Estimates from a network trained on simulations for known or invented materials.

1. TaNi₂Ga contact on indium phosphide (110): ML-r²SCAN with HSE06 band edges (remark: this method failed a lab check) electron barrier 0.3 eV
2. ZrRh₃ contact on zinc sulfide (110): ML-r²SCAN with HSE06 band edges (remark: this method failed a lab check) electron barrier 1.2 eV
3. TiOs contact on indium phosphide (110): ML-r²SCAN with HSE06 band edges (remark: this method failed a lab check) electron barrier 0.2 eV
4. PtSn contact on InAlAs₂(110): ML-r²SCAN with HSE06 band edges (remark: this method failed a lab check) electron barrier 0.6 eV